Estimates, from a fitted model

Columns: ML-estimated atomic volume [Å³]; ML-estimated formation enthalpy [eV atom⁻¹]
RbCaUAs3, 28.2, -0.99
Na2ThN2, 16.34, -0.96
ThGaPd2, 19.47, -0.87
monoclinic Rb4Th2P5Se17 (P21/c, monoclinic), 29.8, -0.93
NpPd2, 18.50, -0.65
PuCd2, 24.0, -0.30
Na6U2Te4O21, 13.85, -2.00
K6U5Nb2S23 (C2/c), 25.7, -1.46
monoclinic SiU5 (C2, monoclinic), 20.2, -0.18
ThCoTe3, 26.8, -0.90
USb5Co, 23.9, -0.33
ThH5C5Br3, 16.39, -0.40
NpCuNbO, 15.19, -1.31
tetragonal U2Al2Rh (I4/mmm, tetragonal), 19.88, -0.49
trigonal K2Na4UO6 (P-3m1, trigonal), 15.76, -2.33
PaH4C3N2F6, 11.59, -1.57